Estimates, from a fitted model

For each compound: ML-estimated coefficient of thermal expansion [10⁻⁶/K]; ML-estimated formation enthalpy [eV/atom]; ML-estimated highest phonon frequency [cm-1]
Rb10Ge4O13: 22 -2.0 765
TiAl2S5: 15 -1.4 483
Ba2CeTaO6: 7.8 -3.5 725
K6PNO7: 31 -1.8 1211
Be3Ga2Si6O18: 0.5 -3.0 1189
Fe2N0.585Sb0.065C0.27: 17 -0.04 787
SnPd0.8Pt1.2S6: 10 -0.43 370
CuVO4: 7.7 -1.7 942
Rb2Na6Tl2PtF18: 31 -2.5 570
BiLi2NaTe3: 27 -0.75 297
HfBaGa2Se6: 11 -1.3 284
KBi(MoO4)2: 17 -1.9 927
TiNi2S4: 15 -0.9 392
CeMg3N3: 11 -1.2 634
Er4Al4Ge5O22: 6.3 -3.0 920
HSrBr3: 32 -1.7 1064